Properties predicted by machine learning for possibly hypothetical materials (not first-principles results).

Within ML-r²SCAN, NiAsS (nickel sulfarsenide) (space group Pmn21) is found to have a plasma frequency ω_p of 3.66 eV.
Within ML-r2SCAN with HSE06's shift, a-Lu17Se36S47 (remark: a learned potential made the glass; this method failed a lab check) is found to have a predicted optical band gap (Tauc) of 1.81 eV.
Within ML-r²SCAN, LaZrTi4W2 (space group Pnma) is found to have a shear modulus G of 35.8 GPa.
Within ML-HSE06 + SOC, InAs0.6875P0.3125/In0.0625Al0.9375As on InP(001) (remark: this method failed a lab check) is found to have a ΔE_c (In0.0625Al0.9375As relative to InAs0.6875P0.3125) of 0.70 eV.
K2La2ZrO6 (space group Cmcm) was studied in ML-r2SCAN+U, where its formation energy equals -3.17 eV/atom.
Within ML-HSE, NaGeB6 (space group Cmce) is found to have a predicted band gap of 2.90 eV.
Within ML-r2SCAN+D3, a-Ga5Ge13Si21Se61 (remark: a learned potential made the glass) is found to have a per-atom formation energy of -0.33 eV/atom.
Within ML-r2SCAN with HSE06's shift, amorphous 29.1Nb2O5·58.2SiO2·12.8P2O5 (remark: a learned potential made the glass; this method failed a lab check) is found to have a predicted optical band gap (Tauc) of 4.47 eV.
Within ML-r²SCAN, a film of crystalline Ni3Ti on amorphous ZrO2 (remark: a learned potential made the glass) is found to have a work of separation W_sep without relaxation of 3.54 J m⁻².
SiC2N4(100) grown on WO3(001) was studied in ML-r2SCAN+rVV10 with HSE06 band edges, where its ΔE_v (SiC2N4 relative to WO3) equals 0.76 eV.
Within ML-r2SCAN with hybrid band edges, the interface between amorphous InPO3 and 4H-SiC (remark: a learned potential made the glass; this method failed a lab check) is found to have a conduction band discontinuity (barrier for electrons) of 0.18 eV.
Within ML-r2SCAN+rVV10, a-Si34P60H6 (mass density 2.660 g cm⁻³) (remark: a learned potential made the glass) is found to have a Young's modulus E of 107 GPa.
a (100)-oriented Cs2Ca6S7 surface (space group P42nm) was studied in ML-r2SCAN+rVV10, where its ionization potential equals 4.45 eV.
Within ML-r2SCAN+rVV10 with HSE06 band edges, the point defect Sn_S in Sn2GeS3 (space group P-1) (remark: further charges may be stable) is found to have an acceptor level (0/1-) above E_v of 0.61 eV.
Within ML-r2SCAN+rVV10, PrIClF (space group R3m) is found to have a m_h* of 1.48 m_e.
a (10-10)-oriented Cr5Ge3 surface (space group P63/mcm) was studied in ML-GGA-PBEsol, where its γ_surf equals 1.97 J m⁻².
Mo vacancy hopping in HfMoO4 (space group I41/a) (ion charge: 2, path: the easiest) was studied in ML-r2SCAN+U on a learned potential's paths, where its migration energy ΔE_m equals 2.67 eV.
Within ML-r²SCAN, Y2Pd3Ir (space group R-3m) is found to have a ρ(300 K) of 38.0 μΩ cm.
Within ML-r2SCAN+rVV10, Ni(111) deposited on ZrC(001) (rock salt structure) (remark: this method failed a lab check) is found to have a separation work of 3.15 J m⁻².
a (110)-oriented Ra5Al6O14 surface (space group Cmc21) was studied in ML-r²SCAN, where its ionization potential equals 4.05 eV.
Within ML-r²SCAN, N dissolved in Co (hcp) at 600 K is found to have a free energy of grain boundary segregation of -0.52 eV.
amorphous 29.5Ta2O5·48.5SiO2·18.9Y2O3·3Sc2O3 was studied in ML-HSE (remark: a learned potential made the glass), where its predicted energy gap including band tails equals 5.08 eV.
Within ML-r²SCAN, Y4Ni3P5 (space group C2/m) is found to have a predicted band gap of 0.00 eV.
Co4Fe3Ti5O16 (space group P21) was studied in ML-r2SCAN+U, where its formation energy equals -2.35 eV/atom.
Within ML-HSE, GaNbWO6 (space group P4/nmm) is found to have a predicted band gap of 1.26 eV.
TiP4O12 (space group Pbcn) was studied in ML-r²SCAN, where its electron effective mass m* equals 8.8 m_e.
Ta5Mo4Pt (space group P4/mmm) was studied in ML-r²SCAN, where its plasma frequency ω_p equals 4.68 eV.
Within ML-r2SCAN+rVV10 with HSE06 band edges, SrCaSn(001) grown on CaF2(111) is found to have a ΔE_v (SrCaSn relative to CaF2) of 7.04 eV.
Within ML-r2SCAN+rVV10, Ca2O(OH)2 (space group P3m1) is found to have a shear modulus G of 26.3 GPa.
Within ML-HSE06 + SOC, a GaAs/AlAs0.25P0.75 heterostructure on a (110) GaAs0.1875P0.8125 substrate (remark: this method failed a lab check) is found to have a ΔE_c (AlAs0.25P0.75 relative to GaAs) of -0.38 eV.
Sr2Zn7Si (space group P-4m2) was studied in ML-r2SCAN, quasi-harmonic to first order, where its average linear CTE at 300 K (r2SCAN) equals 19.1 ppm/°C.
AgCoSe2 (space group R-3m) was studied in ML-r²SCAN, where its K_0 equals 83 GPa.